Estimates for ideal, clean interfaces

According to surrogate r2SCAN+rVV10, trigonal CaMg2N2 (10-11) on top of orthorhombic BaMgF4 (010) has an interfacial work of separation of 0.58 J m⁻².

According to surrogate r2SCAN+rVV10, R-3m PtCoO2(01-12) on F-43m YNiBi(110) (remark: this method failed a lab check: work of separation) has an interfacial work of separation of 2.71 J m⁻².

At the surrogate r2SCAN+rVV10 level, P4/mmm MnPd(110) on Pnma Ca3AsN(100) (remark: this method failed a lab check: work of separation) shows an interfacial work of separation of 1.27 J m⁻².

According to surrogate r2SCAN+rVV10, Ir(001) on TiAl-ended Ti3AlN(001) (antiperovskite structure) (remark: this method has passed no lab check, and failed one on pairs that react) has an interfacial work of separation of 5.56 J m⁻².

At the surrogate r2SCAN+rVV10 level, I41/amd Sn(100) on P-3m1 MgCl2(0001) (remark: this method failed a lab check: work of separation) shows an interfacial work of separation of 0.23 J m⁻².

At the surrogate r2SCAN+rVV10 level, Na (110) on an YF3 (001) substrate (remark: this method failed a lab check: a work of adhesion's change between two substrates) shows an interfacial work of separation of 0.66 J m⁻².

According to surrogate r2SCAN+rVV10, cubic ScPt3 (100) on top of hexagonal Hf3Al3C5 (0001) has an interfacial work of separation of 4.53 J m⁻².

According to surrogate r2SCAN+rVV10, cubic HfN (100) on top of A15 Nb3Te (100) has an interfacial work of separation of 2.82 J m⁻².

According to surrogate r2SCAN+rVV10, fcc Ag (110) on top of cubic ErNiSb (110) (remark: this method failed a lab check: work of separation) has an interfacial work of separation of 1.86 J m⁻².

According to surrogate r2SCAN+rVV10, bcc V (110) on top of cubic Sc3InN (100) has an interfacial work of separation of 3.14 J m⁻².

At the surrogate r2SCAN+rVV10 level, orthorhombic Y3Ge5 (010) on top of hexagonal Ni3N (10-11) shows an interfacial work of separation of 3.34 J m⁻².

At the surrogate r2SCAN+rVV10 level, R-3m PtTe(0001) on Cmc21 Ge2ON2(010) (remark: this method failed a lab check: work of separation) shows an interfacial work of separation of 0.51 J m⁻².